According to ML-DFT (r2SCAN), NaTi₂Se₂S (P6₃/mmc) has a wavelength of the reflectance dip of 530 nm.
At the ML-DFT (r2SCAN) level, Hf₆Pd₇Ga₁₆ (Fm-3m) shows a wavelength of the reflectance dip of 557 nm.
At the ML-r2SCAN+U level, IrBaCoO₄ (I4mm) shows a wavelength of the reflectance dip of 559 nm.
According to ML-DFT (r2SCAN), HfZrIr4Sn2 (P4/mmm) has a wavelength of the reflectance dip of 565 nm.
According to ML-DFT (r2SCAN), AgZnAl₂ (R-3m) has a wavelength of the reflectance dip of 516 nm.
According to ML-DFT (r2SCAN), In4GeSe (P4/mmm) has a wavelength of the reflectance dip of 568 nm.
At the ML-DFT (r2SCAN) level, MgAg₂GaAl (P3m1) shows a wavelength of the reflectance dip of 703 nm.
According to ML-r2SCAN+rVV10, FeZrSe2 (P-4m2) has a wavelength of the reflectance dip of 534 nm.
According to ML-DFT (r2SCAN), Zr2CSi (P63/mmc) has a wavelength of the reflectance dip of 523 nm.
At the ML-DFT (r2SCAN) level, Ga₉Sn₄Pd₆Ru₂Rh₃ (P4/mbm) shows a wavelength of the reflectance dip of 504 nm.
According to ML-r2SCAN+rVV10, La4AuTaS2 (P2/m) has a wavelength of the reflectance dip of 455 nm.
At the ML-DFT (r2SCAN) level, Pd8AlTe2 (P21/m) shows a wavelength of the reflectance dip of 498 nm.
According to ML-DFT (r2SCAN), PtAl₂Si₆ (P-31m) has a wavelength of the reflectance dip of 523 nm.
At the ML-DFT (r2SCAN) level, Sr3Si2N4 (Imma) shows a wavelength of the reflectance dip of 560 nm.
At the ML-r2SCAN+rVV10 level, SrAu (R-3m) shows a wavelength of the reflectance dip of 436 nm.
According to ML-DFT (r2SCAN), Y5MgAl8Si (I4/mmm) has a wavelength of the reflectance dip of 551 nm.
According to ML-DFT (r2SCAN), Tm₃Co₂Si₇ (P-1) has a wavelength of the reflectance dip of 536 nm.
At the ML-DFT (r2SCAN) level, Sr₂AuIn₂ (C2/m) shows a wavelength of the reflectance dip of 471 nm.
According to ML-DFT (r2SCAN), Pt₂HfGa (Pmmn) has a wavelength of the reflectance dip of 443 nm.
At the ML-DFT (r2SCAN) level, MgPtPdGa (F-43m) shows a wavelength of the reflectance dip of 438 nm.
At the ML-DFT (r2SCAN) level, Ag₂Sc (Fd-3m) shows a wavelength of the reflectance dip of 461 nm.
At the ML-DFT (r2SCAN) level, BaCuSn₂ (P2₁/m) shows a wavelength of the reflectance dip of 503 nm.
At the ML-DFT (r2SCAN) level, CaMgTi8In6IrRh4 (I-4m2) shows a wavelength of the reflectance dip of 460 nm.
According to ML-DFT (r2SCAN), Hf₃TaZn₁₃Cu₁₃Ir (Pmm2) has a wavelength of the reflectance dip of 428 nm.
At the ML-DFT (r2SCAN) level, Eu3CrC3 (P63/m) shows a wavelength of the reflectance dip of 520 nm.
According to ML-r2SCAN+rVV10, Zr₂AsSe₂ (R-3m) has a wavelength of the reflectance dip of 544 nm.
At the ML-DFT (r2SCAN) level, Zr₂CuSi (P2₁/c) shows a wavelength of the reflectance dip of 468 nm.
At the ML-DFT (r2SCAN) level, Ca6Cu23 (Fm-3m) shows a wavelength of the reflectance dip of 474 nm.
According to ML-DFT (r2SCAN), ScTcPdAl (F-43m) has a wavelength of the reflectance dip of 460 nm.
At the ML-r2SCAN+rVV10 level, Y6Cu22As2Au3 (P-62m) shows a wavelength of the reflectance dip of 482 nm.
According to ML-DFT (r2SCAN), Sc₁₀Pt₉ (R-3) has a wavelength of the reflectance dip of 408 nm.
According to ML-r2SCAN+rVV10, N₈H₆Br₂I₃Se₆ (Cmcm) has a wavelength of the reflectance dip of 515 nm.